Estimates from a network trained on simulations (not first-principles results)

compound; method; free energy of segregation to grain boundaries [eV]
La in Pt at 600 K; ML-DFT-r2SCAN; -1.40
Se in Ag at 750 K; ML-DFT-r2SCAN; -0.31
solid solution of indium in nickel at a temperature of 600 K; ML-DFT-r2SCAN; -0.74
Ir in Pt at 650 K; ML-DFT-r2SCAN; 0.05